Approximate values from a learned model for real and hypothetical materials.

We ran ML-r2SCAN on tetragonal CaNiGa6 [P4/mmm] and found that its D_calc is 6.08 g/cm^3.